(001) Co$_{2}$Cu$_{2}$O$_{5}$ surface (space group Pna2$_{1}$) / ML-DFT-r2SCAN / surface energy σ: 1.26 J m-2